LaAu4Al (space group Cmmm) | ML-r²SCAN | heat of formation -0.67 eV atom⁻¹
NiHg2Cl6 (space group P-31m) | ML-r²SCAN | heat of formation -0.86 eV atom⁻¹